Surrogate-model predictions

We ran ML-estimated HSE06 on the first-neighbour pair formed by interstitial Li and the Te_O substitutional defect in HfZrO4 in Pc (an ordered alloy) (remark: shallow levels aren't counted) and found that its location of ε(+3/+1) above the valence band edge is 1.88 eV.
We ran ML-estimated HSE06 on a sulfur atom occupying a phosphorus site next to an extra, interstitial beryllium atom in zinc-blende InP and found that its reaction energy gain for S_P(+1) + Be_i(0) → S_P–Be_i(+1) is 0.22 eV.
When Sb on Si's site next to interstitial vanadium (V, which isn't a vacancy) in diamond cubic Si in Fd-3m is calculated with ML-HSE06 hybrid DFT (remark: shallow levels aren't counted), the ε(+/0) − Ev is 0.95 eV.
We ran ML-HSE06 on Ge-site Na with an adjacent Ge vacancy in charge state +1 in germanium and found that its migration energy is 1.66 eV.
We ran surrogate r2SCAN on the 0 state of Cr on interstitial sites in WSe2 in P63/mmc (bulk 2H) and found that its migration energy is 1.14 eV.
When the V_Ga-F_i pair in zinc-blende GaAs is calculated with ML-predicted HSE06 (remark: shallow levels aren't counted), the thermodynamic charge transition level (-2/-3) from the valence band is 1.17 eV.
We ran ML-HSE06 on Pt_i in the +2 charge state in YF3 in Pnma (orthorhombic) and found that its long-range migration barrier is 2.08 eV.
When a nearest-neighbor pair of a lithium atom at an interstitial site and interstitial carbon in rutile SnO2 is calculated with surrogate HSE06 (remark: shallow levels aren't counted), the thermodynamic +5/+3 level above the valence band is 1.36 eV.
When migration of interstitial carbon in ZrSiO4 in I41/amd (zircon-type, charge -2) is calculated with surrogate r2SCAN, the migration barrier is 1.29 eV.
We ran ML-estimated HSE06 on a nearest-neighbor pair of a W atom occupying a Sc site and O in place of one Sc atom in bixbyite Sc2O3 (remark: shallow levels aren't counted) and found that its position of the +1/0 level above the VBM is 3.19 eV.
We ran estimated HSE06 on a single N interstitial and F occupying one O site on neighbouring sites in polar orthorhombic HfO2 and found that its binding energy (positive if they attract) (between neutral defects) is 3.53 eV.
We ran ML-predicted HSE06 on Sb on Si's site next to interstitial Be in SiGe, ordered as zinc blende (the real alloy is random) and found that its binding energy evaluated at mid-gap is 0.22 eV.
We ran estimated r2SCAN on interstitial Co diffusion in SiC in F-43m (3C, charge 0) and found that its kinetic barrier to long-range diffusion is 1.66 eV.
When a nearest-neighbor pair of Sc substituting for Si and As substituting for Si in α-quartz SiO2 in P3221 is calculated with ML-HSE06, the binding energy (positive if they attract) (As_Si(+1) + Sc_Si(0) → As_Si–Sc_Si(+1)) is 0.58 eV.
We ran surrogate HSE06 on O on Si's site next to a vacancy of Si in orthorhombic Si2N2O and found that its binding energy (positive if they attract) (between neutral defects) is 2 eV.
When Ga on the Ce sublattice in the first coordination shell of an interstitial Li atom in ceria (CeO2) in Fm-3m is calculated with ML-HSE06 (remark: shallow levels aren't counted), the +2/+1 charge-state transition energy above the VBM is 0.59 eV.
When C on O's site next to Mn on Al's site in α-Al2O3 is calculated with ML-HSE06, the pair binding energy (C_O(-2) + Mn_Al(-1) → C_O–Mn_Al(-3)) is -0.51 eV.
We ran estimated HSE06 on the Ni interstitial and Al on the Ga sublattice on neighbouring sites in monoclinic Ga2O3 (remark: shallow levels aren't counted) and found that its transition level above valence band (+1/0) is 3.28 eV.
We ran ML-predicted HSE06 on a complex of an iron atom occupying a tungsten site and rhenium in place of one tungsten atom in bulk 2H-WS2 and found that its energy lowering upon pairing, Fe_W(0) + Re_W(+1) → Fe_W–Re_W(+1) is 0.01 eV.
When the nearest-neighbour pair of Sc at a site normally held by Ga and substitutional W on the Ga site in wurtzite GaN in P63mc is calculated with ML-predicted HSE06, the binding energy (positive if they attract) (Sc_Ga(0) + W_Ga(+3) → Sc_Ga–W_Ga(+3)) is 0.08 eV.
When Cd in interstitial configuration in charge state +2 in MgO in Fm-3m (rock-salt) is calculated with surrogate HSE06, the migration enthalpy is 0.89 eV.
We ran surrogate HSE06 on Sn on C's site next to Zn on C's site in diamond and found that its binding energy when E_F lies at mid-gap is 2.93 eV.
We ran ML-predicted HSE06 on Ga on P's site next to a vacancy of Ga in zinc-blende GaP (remark: shallow levels aren't counted) and found that its energy of the -1/-2 transition above the valence band top is 1.45 eV.
When Sb in interstitial configuration in charge state +1 in ZnSe in F-43m (zinc-blende) is calculated with ML-r2SCAN, the hopping barrier for long-range diffusion is 0.61 eV.